Estimated by a model fitted to DFT

Q: What does ML-predicted r2SCAN+rVV10 give for cubic Li₂Se(110)/orthorhombic LaScO₃(100)?
A: The work of separation W_sep is 1.3 J/m^2.

Q: What does ML-predicted r2SCAN+rVV10 give for cubic Cu(100)/tetragonal BaO₂(001) (remark: this method failed a lab check: work of separation)?
A: The work of separation W_sep is 0.9 J/m^2.

Q: What does ML-predicted r2SCAN+rVV10 give for cubic Nb₃Sn(100)/rhombohedral RbNdO₂(0001) (remark: this method failed a lab check: work of separation)?
A: The work of separation W_sep is 0.5 J/m^2.

Q: What does ML-predicted r2SCAN+rVV10 give for cubic Ti₂C(111)/cubic SrMg(111)?
A: The work of separation W_sep is 2.4 J/m^2.

Q: What does ML-predicted r2SCAN+rVV10 give for Pnnm Pd2B(101) on Pm-3m TmMg(110)?
A: The work of separation W_sep is 3.7 J/m^2.

Q: What does ML-predicted r2SCAN+rVV10 give for tetragonal IrO₂(110)/tetragonal LiOH(001) (remark: this method failed a lab check: work of separation)?
A: The work of separation W_sep is 0.5 J/m^2.

Q: What does ML-predicted r2SCAN+rVV10 give for Fm-3m ZrC(100) on I-42m Ag2BaGeS4(001) (remark: this method failed a lab check: work of separation)?
A: The work of separation W_sep is 0.9 J/m^2.

Q: What does ML-predicted r2SCAN+rVV10 give for Ti(0001) deposited on YAlO₃(010) (orthorhombic perovskite structure) (remark: this method failed a lab check: a work of adhesion's change between two substrates)?
A: The work of separation W_sep is 3.4 J/m^2.